Machine-learning estimates, not calculations

1. 4H-SiC (P63mc), Bi_Si-N_i complex: ML-HSE06 fixed-charge binding energy for Bi_Si(+1) + N_i(0) → Bi_Si–N_i(+1) -0.09 eV